According to ML-r²SCAN, quasi-harmonic to first order, HfTi4Si3 (Pnma) has an αV/3 at 300 K (r2SCAN) of 8 ×10⁻⁶ K⁻¹. At the ML-r²SCAN, quasi-harmonic to first order level, barium lithium orthosilicate (P6_3cm) shows an αV/3 at 300 K (r2SCAN) of 14 ×10⁻⁶ K⁻¹. According to ML-r²SCAN, quasi-harmonic to first order, BaRu2O6 (Pbam) has an αV/3 at 300 K (r2SCAN) of 7 ×10⁻⁶ K⁻¹. At the ML-r2SCAN level, Fe2Sn (P-3m1) shows a mean linear CTE at 300 K of 18 ×10⁻⁶ K⁻¹. At the ML-r²SCAN, quasi-harmonic to first order level, scandium(III) tellurite (P6_3/m) shows an αV/3 at 300 K (r2SCAN) of 9 ×10⁻⁶ K⁻¹. According to ML-r2SCAN, Y2Pa2Co2Ni3B14 (I-4m2) has a mean linear CTE at 300 K of 7 ×10⁻⁶ K⁻¹. According to ML-r²SCAN, quasi-harmonic to first order, Cu12Ge3Sb8Ru6 (C2/m) has an αV/3 at 300 K (r2SCAN) of 12 ×10⁻⁶ K⁻¹. At the ML-r2SCAN level, Li2Ge2S5 (Pmm2) shows a mean linear CTE at 300 K of 15 ×10⁻⁶ K⁻¹. At the ML-r2SCAN level, Sn8Rh4B (Pnma) shows a mean linear CTE at 300 K of 11 ×10⁻⁶ K⁻¹. According to ML-r²SCAN, quasi-harmonic to first order, CsSrAs (P-62m) has an αV/3 at 300 K (r2SCAN) of 21 ×10⁻⁶ K⁻¹. At the ML-r²SCAN, quasi-harmonic to first order level, Re4Ge3 (P4/nmm) shows an αV/3 at 300 K (r2SCAN) of 7 ×10⁻⁶ K⁻¹. According to ML-r²SCAN, quasi-harmonic to first order, LiFe (Pnma) has an αV/3 at 300 K (r2SCAN) of 24 ×10⁻⁶ K⁻¹. According to ML-r²SCAN, quasi-harmonic to first order, disodium acetylide (Pnma) has an αV/3 at 300 K (r2SCAN) of 32 ×10⁻⁶ K⁻¹. At the ML-r²SCAN, quasi-harmonic to first order level, Na6MgF8 (Fm-3m) shows an αV/3 at 300 K (r2SCAN) of 29 ×10⁻⁶ K⁻¹. According to ML-r²SCAN, quasi-harmonic to first order, Zr4Al8Ag3Au (C2/m) has an αV/3 at 300 K (r2SCAN) of 11 ×10⁻⁶ K⁻¹. At the ML-r2SCAN level, Mg5RhAu2 (Pbam) shows a mean linear CTE at 300 K of 15 ×10⁻⁶ K⁻¹. At the ML-r2SCAN level, Sc3InN2 (P2/m) shows a mean linear CTE at 300 K of 9 ×10⁻⁶ K⁻¹. At the ML-r2SCAN level, HfSb (P6_3/mmc) shows a mean linear CTE at 300 K of 8 ×10⁻⁶ K⁻¹. At the ML-r²SCAN, quasi-harmonic to first order level, LaCu3Ga2 (Cmmm) shows an αV/3 at 300 K (r2SCAN) of 16 ×10⁻⁶ K⁻¹. According to ML-r²SCAN, quasi-harmonic to first order, Ti3Si2SnSe9 (P6_3/mcm) has an αV/3 at 300 K (r2SCAN) of 14 ×10⁻⁶ K⁻¹. According to ML-r2SCAN, FeAgAl2 (Pmmn) has a mean linear CTE at 300 K of 14 ×10⁻⁶ K⁻¹. At the ML-r²SCAN+U level, Ca7Ti15InO31 (I4/m) shows a mean linear CTE at 300 K of 7 ×10⁻⁶ K⁻¹. According to ML-r2SCAN, C17H20AlNS (P-1) has a mean linear CTE at 300 K of 24 ×10⁻⁶ K⁻¹. At the ML-r²SCAN+rVV10, quasi-harmonic to first order level, Si2O3Se (Cm) shows an αV/3 at 300 K (r2SCAN) of 10 ×10⁻⁶ K⁻¹. According to ML-r²SCAN, quasi-harmonic to first order, MgMnB24C4 (Imm2) has an αV/3 at 300 K (r2SCAN) of 4 ×10⁻⁶ K⁻¹. At the ML-r²SCAN, quasi-harmonic to first order level, Zn3Fe5Ag5Pd2 (I212121) shows an αV/3 at 300 K (r2SCAN) of 16 ×10⁻⁶ K⁻¹. At the ML-r²SCAN, quasi-harmonic to first order level, Tm6Ag16Al7 (Fm-3m) shows an αV/3 at 300 K (r2SCAN) of 15 ×10⁻⁶ K⁻¹. At the ML-r2SCAN level, Ti3Al (Cmcm) shows a mean linear CTE at 300 K of 9 ×10⁻⁶ K⁻¹. At the ML-r²SCAN, quasi-harmonic to first order level, Nd2Cr2C3 (C2/m) shows an αV/3 at 300 K (r2SCAN) of 7 ×10⁻⁶ K⁻¹. At the ML-r2SCAN level, In3Ga5O12 (Ia-3d) shows a mean linear CTE at 300 K of 9 ×10⁻⁶ K⁻¹. At the ML-r²SCAN+rVV10, quasi-harmonic to first order level, Co7Ag8Te7As8 (Cm) shows an αV/3 at 300 K (r2SCAN) of 12 ×10⁻⁶ K⁻¹. At the ML-r²SCAN, quasi-harmonic to first order level, La3NiSe4 (I-42d) shows an αV/3 at 300 K (r2SCAN) of 14 ×10⁻⁶ K⁻¹.